Y2W3O12 [Pbcn], Fe on Y's site / ML-r²SCAN with HSE06 band edges (remark: further charges may be stable) / (1−/0) level relative to the valence band maximum: 3.89 eV
perovskite LaRhO3, vacant O site (Va_O) / ML-hybrid DFT (HSE06) (remark: further charges may be stable) / (1−/0) level relative to the valence band maximum: 1.41 eV
CaGa4S7 [Pmn2_1], vacant S site (Va_S) / ML-hybrid DFT (HSE06) (remark: further charges may be stable) / (1−/0) level relative to the valence band maximum: 2.87 eV
Cu2B2MoS3 [C2], vacant S site (Va_S) / ML-r²SCAN with HSE06 band edges (remark: further charges may be stable) / (1−/0) level relative to the valence band maximum: 0.79 eV
Sr2Ge [Pnma], Li substituting for Sr (Li_Sr) / ML-r²SCAN with HSE06 band edges (remark: further charges may be stable) / (1−/0) level relative to the valence band maximum: 0.00 eV
LiB5O2N4 [P-4m2], vacant Li site (Va_Li) / ML-r²SCAN with HSE06 band edges (remark: further charges may be stable) / (1−/0) level relative to the valence band maximum: 0.93 eV
CaCN2 [R-3m], Tb substituting for Ca (Tb_Ca) / ML-hybrid DFT (HSE06) (remark: further charges may be stable; 4f levels left out) / (1−/0) level relative to the valence band maximum: 4.28 eV
Sr2(NO3)(OH)3 [P-62m], In substituting for Sr (In_Sr) / ML-hybrid DFT (HSE06) (remark: further charges may be stable) / (1−/0) level relative to the valence band maximum: 3.50 eV
Cd2SnSiP4 [I-4], C on P's site / ML-r²SCAN with HSE06 band edges (remark: further charges may be stable) / (1−/0) level relative to the valence band maximum: 0.12 eV
CrSbTe3 [Pnma], Li on Cr's site / ML-r²SCAN+rVV10 with HSE06 band edges (remark: further charges may be stable) / (1−/0) level relative to the valence band maximum: 0.00 eV
HgGaAlS4 [I-4], Pt on Al's site / ML-r²SCAN+rVV10 with HSE06 band edges (remark: further charges may be stable) / (1−/0) level relative to the valence band maximum: 1.72 eV
Cd3BeTe4 [I-42m], Cd-on-Te antisite (Cd_Te) / ML-DD-RSH-CAM (remark: further charges may be stable) / (1−/0) level relative to the valence band maximum: 1.92 eV
Cu2CdSiSeS3 [Cm], Li on Cd's site / ML-hybrid DFT (HSE06) (remark: further charges may be stable) / (1−/0) level relative to the valence band maximum: 0.09 eV
ScInTe3 [Cmc2_1], Al substituting for Sc (Al_Sc) / ML-r²SCAN+rVV10 with HSE06 band edges (remark: further charges may be stable) / (1−/0) level relative to the valence band maximum: 1.27 eV
Zn4V2O9 [P2_1], Si substituting for vanadium (Si_V) / ML-hybrid DFT (HSE06) (remark: further charges may be stable) / (1−/0) level relative to the valence band maximum: 0.58 eV
Ag2Zr(SeO3)2F2 [Cmce], C substituting for O (C_O) / ML-r²SCAN with HSE06 band edges (remark: further charges may be stable) / (1−/0) level relative to the valence band maximum: 2.01 eV